Output of a DFT surrogate for possibly hypothetical materials.

crystal & symmetry & functional & band strength A of the most intense IR absorption [km/mol] \\
\hline
HoInCuSi$_2$O$_8$ & P2$_1$/m & ML-r2SCAN+rVV10 and HSE06 & 1520 \\
KMn$_2$NiAsF$_{14}$ & Cc & ML-r2SCAN+U and HSE06 & 659 \\
Sr2Al8Ni8O21 & Pnna & ML-DFT (r2SCAN) & 2418 \\
RaBaGe & F-43m & ML-DFT (r2SCAN) & 659 \\